# Output of a DFT surrogate for possibly hypothetical materials (not simulated directly)

* a-Y0.72Bi0.28Ox: ML-r2SCAN (remark: a learned potential made the glass) static dielectric constant 20.5
* a-Se0.65S0.31Si0.04: ML-r2SCAN (remark: a learned potential made the glass) static dielectric constant 6.46
* amorphous Si77N23 at 1.892 g/cm³: ML-r2SCAN (remark: a learned potential made the glass) static dielectric constant 12.2
* amorphous zirconium yttrium silicon oxynitride (Zr0.7Y0.16Si0.14O0.768N0.768): ML-r2SCAN (remark: a learned potential made the glass) static dielectric constant 24.8
* a-Al0.69Zr0.31O1.66: ML-r2SCAN (remark: a learned potential made the glass) static dielectric constant 13.1
* amorphous aluminum silicon strontium oxynitride (Al0.67Si0.22Sr0.11O0.698N0.571): ML-r2SCAN (remark: a learned potential made the glass) static dielectric constant 9.5
* a-Te0.33Sb0.27S0.25Bi0.15: ML-r2SCAN (remark: a learned potential made the glass) static dielectric constant 37.6
* a-Zr0.63Ta0.37O2.19: ML-r2SCAN (remark: a learned potential made the glass) static dielectric constant 22.2
* a-Si0.54Ta0.36Hf0.1O2.18: ML-r2SCAN (remark: a learned potential made the glass) static dielectric constant 8.1
* a-Ta0.86Si0.12Ba0.02Ox: ML-r2SCAN (remark: a learned potential made the glass) static dielectric constant 16.1
* a-In0.44Pb0.39Ga0.09Zr0.08O1.34: ML-r2SCAN (remark: a learned potential made the glass) static dielectric constant 18.7
* a-Sb0.41C0.32N0.14H0.13 (1.949 g/cc): ML-r2SCAN (remark: a learned potential made the glass) static dielectric constant 17.8
* a-Hf0.86Nb0.14Ox: ML-r2SCAN (remark: a learned potential made the glass) static dielectric constant 20.0
* amorphous Si42Hf32Mg26 oxide: ML-r2SCAN (remark: a learned potential made the glass) static dielectric constant 9.5
* a-Ga0.3Ge0.3Mg0.26Ta0.14O1.66: ML-r2SCAN (remark: a learned potential made the glass) static dielectric constant 10.9
* amorphous Ge53Sb12S35: ML-r2SCAN (remark: a learned potential made the glass) static dielectric constant 22.4
* amorphous silicon germanium oxynitride (Si0.8Ge0.2O0.27N1.153): ML-r2SCAN (remark: a learned potential made the glass) static dielectric constant 8.4
* amorphous hafnium boron oxynitride (Hf0.62B0.38O0.204N1.071): ML-r2SCAN (remark: a learned potential made the glass) static dielectric constant 19.8
* amorphous hafnium magnesium oxynitride (Hf0.94Mg0.06O1.637N0.202): ML-r2SCAN (remark: a learned potential made the glass) static dielectric constant 20.3
* a-Ge0.46Ga0.27Te0.19S0.08: ML-r2SCAN (remark: a learned potential made the glass) static dielectric constant 19.8
* a-Al0.39Hf0.32Si0.22Te0.07O1.8: ML-r2SCAN (remark: a learned potential made the glass) static dielectric constant 10.5
* a-B0.67La0.33 (2.884 g/cc): ML-r2SCAN (remark: a learned potential made the glass) static dielectric constant 17.3
* a-Ta0.64Zn0.36O1.96: ML-r2SCAN (remark: a learned potential made the glass) static dielectric constant 17.6
* a-Se0.63Ge0.21Mg0.16: ML-r2SCAN (remark: a learned potential made the glass) static dielectric constant 9.4
* a-Al0.96Hf0.04Ox: ML-r2SCAN (remark: a learned potential made the glass) static dielectric constant 9.0
* amorphous Si55Ta22Bi23 oxide: ML-r2SCAN (remark: a learned potential made the glass) static dielectric constant 9.7
* amorphous La52Mg41Te7 oxide: ML-r2SCAN (remark: a learned potential made the glass) static dielectric constant 20.4
* a-Zn0.42H0.3W0.17C0.11 (2.279 g/cc): ML-r2SCAN (remark: a learned potential made the glass) static dielectric constant 15.1
* amorphous Ta56Al23Si21 oxynitride with 50% N: ML-r2SCAN (remark: a learned potential made the glass) static dielectric constant 16.7
* a-As0.59Te0.33Se0.08: ML-r2SCAN (remark: a learned potential made the glass) static dielectric constant 20.9
* a-B0.59La0.24Si0.13Al0.04O1.57: ML-r2SCAN (remark: a learned potential made the glass) static dielectric constant 8.9
* a-Se0.59Al0.28As0.13: ML-r2SCAN (remark: a learned potential made the glass) static dielectric constant 9.6